Estimates, from a fitted model

# ML-estimated static dielectric constant; ML-estimated highest phonon frequency [cm^-1]; ML-estimated coefficient of linear thermal expansion [10⁻⁶/K]; ML-estimated point of fusion [K]; ML-estimated volume per atom [Å³ per atom]
LaFeS2O = 22.2, 527, 12.3, 1500, 18.27
GaBrO$_{4}$ = 7.3, 882, 27.6, 680, 14.87
LiV3Sn2O12 = 11.3, 954, 8.4, 1300, 12.87
Sr2InNb0.8V0.2W0.02O6.06 = 27.2, 814, 8.7, 2200, 13.24
Nb$_{2}$NiO$_{9}$Sr$_{3}$ = 29.5, 836, 9.9, 2200, 12.63
Ba$_{4}$Mn$_{3}$Cl$_{2}$O$_{8}$ = 13.9, 660, 12.9, 1800, 16.54
Ba$_{2}$Y$_{0.74}$Dy$_{0.26}$NbCe$_{0.016}$O$_{6.032}$ = 43.0, 814, 7.7, 2600, 15.06
lutetium bromide = 6.7, 209, 22.3, 1200, 33.2
BiNO$_{3}$ = 19.1, 1334, 24.4, 670, 14.27
Ni$_{2}$AlNbO$_{6}$ = 14.2, 823, 9.2, 2000, 9.98
K$_{2}$CuCl$_{4}$ = 5.7, 324, 33.4, 670, 26.9
MgAs2 = 13.3, 313, 6.3, 1000, 23.9
Rb$_{8}$SnO$_{6}$ = 9.4, 442, 24.8, 1000, 22.8
CaCo$_{0.8464}$Mn$_{0.0736}$Al$_{0.16}$Si$_{1.92}$O$_{6}$ = 8.4, 1062, 9.9, 1600, 11.16
Cl$_{0.94}$F$_{0.06}$ = 3.28, 679, 45.2, 180, 27.3
CoMnO$_{2}$ = 14.8, 498, 11.0, 1900, 10.57